Output of a DFT surrogate for possibly hypothetical materials (not first-principles results).

Calculations on Zn12In5As2Se17 (P-4m2, no. 115) with ML-r2SCAN+rVV10 yield a shear modulus of 23.4 GPa.